1. LiCaAs (space group P4/nmm), (001) surface: ML-r²SCAN surface energy 0.59 J/m^2